Estimated by a model fitted to DFT

At the ML-HSE06 level, Co on the C site paired with a Zn_C substitution in 3C-SiC [F-43m] shows a binding energy of the pair in charge state 0 of 1.63 eV.
At the estimated HSE06 level, the Sr-on-Hf substitution as a nearest neighbour of one Na atom in place of a host Hf atom in HfO2 [Pca21] shows an energy released by the reaction Na_Hf(-3) + Sr_Hf(-2) → Na_Hf–Sr_Hf(-5) of -0.81 eV.
At the ML-HSE06 level, substitutional Ag on the Zr sublattice next to substitutional Fe on the Zr sublattice in monoclinic ZrO2 shows a binding energy (positive if they attract) (Fermi level at the host's own trapped hole's level) of 0.17 eV.
At the ML-predicted HSE06 level, a complex of substitutional phosphorus on the gallium sublattice and interstitial hydrogen in monoclinic Ga2O3 shows a neutral complex dissociation energy of 0.85 eV.
According to surrogate HSE06, the Sb_Ge-Fe_i pair in zinc-blende SiGe (an ordered alloy) (remark: shallow levels aren't counted) has a E(+2/+1) − E_VBM of 0.16 eV.
According to estimated HSE06, one S atom in place of a host O atom with the Re_Be substitutional defect as its nearest neighbour in wurtzite BeO [P63mc] has a E_B (neutral) of 0.94 eV.
At the ML-estimated r2SCAN level, molybdenum migration by the interstitial mechanism in GaP [F-43m] (zinc-blende, charge +1) shows a migration barrier of 1.24 eV.
At the ML-predicted r2SCAN level, the Te interstitial in charge state 0 in AlN [P63mc] (wurtzite) shows a migration enthalpy of 1.42 eV.
According to ML-HSE06, a complex of an Ag atom occupying a Sn site and substitutional Cu on the Sn sublattice in romarchite (SnO) has a binding energy (positive if they attract) (Ag_Sn(0) + Cu_Sn(0) → Ag_Sn–Cu_Sn(0)) of 0.53 eV.
At the ML-estimated HSE06 level, Zn on the Si sublattice paired with Te at a site normally held by N at nearest-neighbour distance in sinoite (Si2N2O) shows a binding energy in the neutral charge state of 6.56 eV.
At the ML-estimated HSE06 level, the nearest-neighbour pair of the Cu-on-Zn substitution and the Ni-on-Zn substitution in zincite (ZnO) shows a pair binding energy for a Fermi level at the valence band's top of -0.1 eV.
At the ML-predicted HSE06 level, Na at a Ga site paired with a Sn_Ga substitution in zinc-blende GaAs shows a binding energy associated with Na_Ga(-1) + Sn_Ga(+1) → Na_Ga–Sn_Ga(0) of 0.37 eV.